Learned estimates of DFT results for possibly hypothetical materials.

According to ML-DFT (r2SCAN), the lanthanum iridium arsenide La$_{4}$Ir$_{3}$As (space group No. 25) has a Fermi velocity v$_{F}$ (rms) of 3.62 ×10⁵ m/s.
According to ML-DFT (r2SCAN), the scandium manganese gold carbide Sc$_{2}$MnAuC (space group No. 123) has a reflectivity at 450 nm of 41.8 %.
At the ML-hybrid DFT (HSE06) level, VZn$_{3}$P$_{3}$O$_{12}$ (space group No. 55) shows a birefringence magnitude of 0.044.
At the ML-r2SCAN shifted to the HSE06 gap level, Na$_{2}$UTeS$_{7}$ (space group No. 40) shows a n (E ∥ c, λ = 589 nm) of 2.78.
At the ML-DFT (r2SCAN) level, Hf4ZrAl (space group Cm) shows an Im ε$_{inter}$ at ħω = 1.25 eV of 37.1.
At the ML-DFT (r2SCAN) level, intermetallic ZrFe$_{4}$Be$_{8}$ (space group No. 139) shows an E$_{coh}$ of 4.33 eV atom⁻¹.
At the ML-DFT (r2SCAN) level, intermetallic MnGa$_{4}$ (space group No. 152) shows a vibrational free energy at 298 K of -29 meV/atom.
At the ML-DFT (r2SCAN) level, V41Si6Ni3Ir9W5 (space group Pm) shows a ρ × λ (worst axis) of 29.9 ×10⁻¹⁶ Ω m².